Output of a DFT surrogate for real and hypothetical materials.

compound, space group, case, theory, remark, result
GeTeS, "P21/c, monoclinic", F_{S} center, ML-r²SCAN+rVV10 with HSE06 band edges, further charges may be stable, (+/0) charge transition level below the CBM 0.92 eV
Sc2Ir4AlSi3, P-4m2, -, ML-r2SCAN, -, wavelength of the reflectance dip 557 nm
Sc6BiS4, Imm2, -, ML-r2SCAN, -, spectral width of the hyperbolic regime 0.000 eV
ordered Ba0.375Ca0.625Te, "R-3m, rhombohedral", -, ML-r²SCAN+rVV10 and r²SCAN, -, position of the strongest infrared absorption band 139 cm⁻¹
Ba2VBiO6, C2/m, "(001) surface, from the bulk band edges", ML-HSE06, -, CBM depth below vacuum 1.07 eV
Ca4SnP4, P42/nmc, -, ML-r²SCAN with spin–orbit coupling, -, conduction-band spin-splitting coefficient α 0.0000 eV Å
Sr-Al-Zn compound Sr5Al6Zn9, "F-43m, cubic", -, ML-r2SCAN, -, "vF,rms 4.44 ×10⁵ m/s"
Ca2FeTeO6, "P21/c, monoclinic", "Vac_{Te}^0 center, Te-rich regime", ML-r²SCAN+U, -, change in net magnetic moment 1.26 μB